ML-r²SCAN predicts that Ta2Mn3Ni (space group R-3m) has a largest atomic moment of 2.89 μB.
ML-r²SCAN gives Ce3Fe2Ge6Ir5 (space group P3m1) a largest atomic moment of 2.96 μB.